Crystal  Space group  Theory  Bulk modulus [GPa]
tetragonal Ru₄SrCsTe₄  P4/mmm  ML-r²SCAN+rVV10  53
orthorhombic Ga₄Rh₂LaSr  Amm2  ML-DFT-r2SCAN  72
hexagonal Al₉Co₂Ac  P6/mmm  ML-DFT-r2SCAN  97
monoclinic Au₂Cu₃Rb  C2/m  ML-DFT-r2SCAN  50.0
monoclinic CdSc₃B₁₆  Pm  ML-r²SCAN+rVV10  170
orthorhombic SnGa₃O  Cmcm  ML-r²SCAN+rVV10  67
tetragonal Al₃CdSb₅  I4₁/a  ML-r²SCAN+rVV10  45.9
Sc2MgB6  P-4m2  ML-DFT-r2SCAN  175
trigonal SnZrNiO₆  P312  ML-r²SCAN+U  204
Rb3Na2CuP2  I4cm  ML-r²SCAN+rVV10  22.4
Sc8P3Te3S  R-3m  ML-DFT-r2SCAN  79
cubic AlMgCaBa  F4̄3m  ML-DFT-PBEsol  26.9
monoclinic Nb₄Cu₂O₁₁  P2₁/m  ML-r²SCAN+U  143
Ca2CuOsS6  Fm-3m  ML-DFT-r2SCAN  83
orthorhombic Hg₃CuSe₄  Pmc2₁  ML-r²SCAN+rVV10  57
trigonal Pd₇CoMg₄  P3̄m1  ML-DFT-r2SCAN  124
tetragonal SeZn₂GaTe₄  I4̄  ML-r²SCAN+rVV10  38.4
trigonal Al₂CoSc₈  P31m  ML-DFT-r2SCAN  68
orthorhombic AlIr₃V₁₂  Pmmm  ML-DFT-r2SCAN  237
tetragonal Co₆Zn₂Al₄Ti₅Hf₃  I4/mmm  ML-DFT-r2SCAN  145
cubic RhV  Pm3̄m  ML-DFT-r2SCAN  228
orthorhombic Rh₂Pt₂CoK₂  Cmcm  ML-DFT-r2SCAN  55
Ca3YSe4  Cmmm  ML-r²SCAN+rVV10  62
tetragonal Al₃AgSb₂Te₂  P4̄m2  ML-r²SCAN+rVV10  54